Every entry in this file is a machine-learned estimate of what the listed functional would return, not a calculated or measured result. Some random noise has been added.

Next is substitutional Mg on the Ge site and Cd occupying one Ge site in adjacent positions in the SiGe (F-43m) lattice, where ML-predicted HSE06 puts the defect-pair binding energy (all species neutral, positive for attraction) at 0.8 eV.
The entry for the W(110)/B-ended aluminium diboride-type HfB2(0001) junction incorporating Mg at 0.58 monolayer coverage (remark: this method has passed no lab check, and failed one on pairs that react) records the ML-predicted r2SCAN+rVV10 impurity-modified work of separation as 2.9 J/m².
Density functional theory with ML-predicted r2SCAN+rVV10 puts the interfacial work of separation (both surfaces relaxed, impurity retained by the one that binds it more strongly) for an interface holding an amount of O equivalent to 0.55 ML between Au(001) and C-ended WC(0001) (tungsten carbide structure) (remark: this method has passed no lab check, and failed one on pairs that react) at 0.80 J/m².
ML-predicted HSE06 total binding energy (energy released on assembling the neutral cluster from isolated neutral defects) for a vacancy with two Be and one As on neighbouring lattice sites in Ge: 2.8 eV.
If you need the work of separation (relaxed, with the impurity staying on whichever surface gives the lower energy) for the Ir(001)/CaF2(111) (fluorite structure) stack with an amount of Mg equivalent to 1/3 ML between the layers (remark: this method failed a lab check: a work of adhesion's change between two substrates), ML-predicted r2SCAN+rVV10 gives 1.3 J/m².
According to ML-predicted HSE06, the binding energy for SiC (P63mc) containing the Se-on-C substitution and the Hf_Si substitutional defect as nearest neighbours (remark: all defects neutral) equals -0.1 eV.
Within ML-predicted r2SCAN, the interface segregation energy for the Be_Si substitutional defect at the interface of Si(111) with an overlayer of TiCu2Al (remark: an idealized interface) comes to -2.59 eV.
Result for one Cl atom in an interstitial position and the Al interstitial side by side in LaAlO3 (R-3c), ML-predicted HSE06 level, binding energy (cost of moving the two defects far apart, all species neutral): 4.3 eV.
In this work, the minimum segregation energy (interface minus semiconductor interior, at the most favourable site) for the NbGe2/Ge(110) heterointerface hosting Te at a site normally held by Ge (remark: an idealized interface) at the ML-predicted r2SCAN level is -2.5 eV.
For a system consisting of a layer of Bi(0001) on a substrate of B-ended ZrB2(0001) (aluminium diboride structure) with S at an areal density of 3.5 nm^-2 sandwiched between them (remark: this method has passed no lab check, and failed one on pairs that react), the ML-predicted r2SCAN+rVV10 work of adhesion (energy per area to part the interface into relaxed surfaces, leaving the impurity where the energy is lower) is 1.1 J/m².
The ML-predicted HSE06 result for the vacancy-dopant cluster binding energy (amount by which the neutral cluster lies below all its isolated neutral parts) of a single C3GeV defect in Si (Fd-3m) is 2.04 eV.
Method: ML-predicted HSE06; property: defect binding energy (pair and separate parts all uncharged, positive means bound); structure: the nearest-neighbour pair of As at a site normally held by P and Cu substituting for Ga in GaP (F-43m); value: 0.5 eV.
As for a monovacancy with two As and two Ga substituted in its first shell in germanium (remark: all defects neutral), the overall binding energy with ML-predicted HSE06 comes out at about 4.11 eV.
